Task: estimate the ML-r²SCAN with HSE06 band edges result for a RuO₂/F-terminated diamond (110) stack (remark: this method failed a lab check).
Answer: electron barrier 1.82 eV

Task: estimate the ML-r²SCAN with HSE06 band edges result for Ta2B on Si(001), with segregated La (remark: this method failed a lab check).
Answer: electron barrier 0.26 eV

Task: estimate the ML-r²SCAN with HSE06 band edges result for Nb2Se on Si(001) (remark: this method failed a lab check).
Answer: electron barrier 0.42 eV

Task: estimate the ML-r²SCAN with HSE06 band edges result for an YCu₂/c-BN (001) stack (remark: this method failed a lab check).
Answer: electron barrier 3.54 eV